The following values are all machine-learning estimates of the named functional's results, rather than calculations or measurements. Some random noise has been added.

In this work, the interface segregation energy (referenced to the dopant inside the semiconductor, negative if the best interface site attracts it) for the As_Ge substitutional defect at the Ge(100) face beneath a layer of a-Sc0.9Si0.1O1.55 (remark: an idealized interface; a learned potential made the glass) at the surrogate r2SCAN meta-GGA level is about -0.2 eV.
With surrogate r2SCAN meta-GGA, the interfacial segregation energy for the Ga_Si substitutional defect placed at the ScNiSi-on-Si(100) interface (remark: an idealized interface) is -1.39 eV.
Surrogate r2SCAN meta-GGA | a single sulfur atom replacing Si at the boundary between Si(100) and a film of YGe (remark: an idealized interface) | segregation energy (best interface site versus semiconductor bulk, negative values favour pile-up) | -3.3 eV
The surrogate r2SCAN meta-GGA prediction for the segregation energy (negative when the best interface site is more stable than a site inside the semiconductor) of the Ni_i defect located at the Si(110)/FeB4 (relaxed from COD 1512396) boundary (remark: an idealized interface) is -1.52 eV.
The short answer is that the surrogate r2SCAN meta-GGA interface segregation energy (referenced to the dopant inside the semiconductor, negative if the best interface site attracts it) for the phosphorus-on-Si substitution at the buried interface of TiAl (L10)-covered Si(110) (remark: an idealized interface) is -1.21 eV.
Surrogate r2SCAN meta-GGA puts the interface segregation energy for an interface between a-Ta0.8B0.2O2.3 and Si3Ge(001) containing tellurium on the Si sublattice (remark: an idealized interface; a learned potential made the glass) at about -1.4 eV.
The value we adopt for the surrogate r2SCAN meta-GGA interfacial dopant segregation energy of nickel at an interstitial site at the Si(100) face beneath a layer of Ir (fcc) (remark: an idealized interface) is -1.6 eV.
With the surrogate r2SCAN meta-GGA functional, the dopant segregation energy for sulfur at a site normally held by Si at the interface between Er and SiGe(100) (remark: an idealized interface) works out to -5.5 eV.
For the Hf_i defect sitting between the Cd (hcp) film and the SiGe(110) surface (remark: an idealized interface), we find the surrogate r2SCAN meta-GGA minimum segregation energy (interface minus semiconductor interior, at the most favourable site) to be about -1.97 eV.
At the surrogate r2SCAN meta-GGA level, the minimum segregation energy (interface minus semiconductor interior, at the most favourable site) for substitutional selenium on the Ge site at an interface site in the Y5Ge3 (Mn5Si3 type)/Ge(111) stack (remark: an idealized interface) is -3.4 eV.
Result for an interstitial tantalum atom sitting between the Nb3Au film and the SiGe(100) surface (remark: an idealized interface), surrogate r2SCAN meta-GGA level, segregation energy per atom (most stable interface position minus a position inside the semiconductor): -2.89 eV.
The interface segregation energy that surrogate r2SCAN meta-GGA assigns to arsenic substituting for Si at the Al/SiGe(100) interface (remark: an idealized interface) is about -0.8 eV.
For the Nb3Ge/Si(111) heterointerface hosting one zirconium atom in an interstitial position (remark: an idealized interface), the solute segregation energy (energy with the dopant at its preferred interface site less that with it in the semiconductor) at the surrogate r2SCAN meta-GGA level of theory is -3.8 eV.
According to surrogate r2SCAN meta-GGA, the interfacial segregation energy for bismuth at a site normally held by Si at the interface of Hf5Si3 on Si(111) (remark: an idealized interface) equals -0.8 eV.
The surrogate r2SCAN meta-GGA data give the dopant segregation energy (positive if the dopant prefers the semiconductor interior to every interface site) for an interstitial vanadium atom located at the SiGe(100)/Er boundary (remark: an idealized interface) as -2.2 eV.
Q: What is the surrogate r2SCAN meta-GGA interfacial segregation energy for manganese at an interstitial site at the plane of contact between Sb (arsenic type) and Si(111) (remark: an idealized interface)? A: -0.50 eV.
Note that the surrogate r2SCAN meta-GGA interface segregation energy (lowest-energy interface site minus semiconductor bulk site) for the Pt_i defect where WNi4 meets Si(110) (remark: an idealized interface) is about -2.2 eV.
System: AuGa2 on SiGe(100) with the O_i defect at the interface (remark: an idealized interface); functional: surrogate r2SCAN meta-GGA; best-site segregation energy (interface minus semiconductor interior): about -0.7 eV.
